Estimated by a model fitted to DFT

surrogate r2SCAN+rVV10 run on cubic LaBi(100) with a tetragonal Fe2B(101) overlayer finished: work of separation = 1.69 J/m²